# A fitted model's guesses for known or invented materials (not calculations)

ML-r2SCAN+D3 gives amorphous Ga29Al13S58 (remark: a learned potential made the glass) a formation energy of -0.9 eV/atom.
ML-r2SCAN+D3 predicts that non-crystalline Ge$_{0.2}$Si$_{0.13}$Te$_{0.67}$ (remark: a learned potential made the glass) has a formation energy of 0.1 eV/atom.
ML-r2SCAN+D3 gives non-crystalline Ge$_{0.31}$Si$_{0.08}$Se$_{0.23}$S$_{0.38}$ (remark: a learned potential made the glass) a formation energy of -0.3 eV/atom.
ML-r2SCAN predicts that non-crystalline SrSiTaO$_{x}$N$_{y}$ (Sr:Si:Ta = 64:27:9, O:N = 78:22) (remark: a learned potential made the glass) has a formation energy of -2.7 eV/atom.